Formula & Space group & Case & Method & Remark & Result \\
\hline
BeSnAsP & I2₁2₁2₁ & Al_Be center & ML-r2SCAN with HSE06 band edges & further charges may be stable & transition level above valence band (+1/0) 1.33 eV \\
K₄NaNp₃O₁₂ & Im3̄m & - & ML-r2SCAN meta-GGA & without LO-TO splitting & highest zone-center phonon frequency 754 cm⁻¹ \\